# Properties predicted by machine learning for real and hypothetical materials (not calculations)

With ML-PBEsol, we obtain for Ho$_{2}$Ga$_{3}$Si (P6/mmm, no. 191) an enthalpy of formation of -0.70 eV/atom.

Calculations on Hf$_{2}$Zn$_{3}$Ga (Pmm2, no. 25) with ML-r2SCAN yield an enthalpy of formation of -0.37 eV/atom.

With ML-HSE06, we obtain for the (102) surface plane of MgBaZn$_{2}$Te$_{4}$ (I$\bar{4}$2m, no. 121) (from the bulk band edges) an ionization energy of 5.27 eV.

With ML-r2SCAN+rVV10, we obtain for the PbF$_{2}$(110)–Cu(001) interface (remark: this method failed a lab check) a separation work of 0.60 J m⁻².

With ML-r2SCAN+rVV10 with HSE06 band edges, we obtain for N on S's site in MgB2S4 (Imma) (remark: further charges may be stable) an E(−1/0) - E$_{VBM}$ of 0.73 eV.

With ML-r2SCAN, we obtain for the (101) surface plane of hardystonite (Ca$_{2}$ZnSi$_{2}$O$_{7}$) an ionization energy of 6.01 eV.

Calculations on Co(0001) on LaInO3(001) (orthorhombic perovskite structure) with ML-r2SCAN+rVV10 with HSE06 band edges yield a Φ$_{Bn}$ of 1.38 eV.

Calculations on C6H15F4NSe (P-1) with ML-HSE06 yield an estimated E$_{g}$ of 4.94 eV.